As2BiLa4Te (P2/m) by ML-r2SCAN+rVV10 → elastic modulus 93 GPa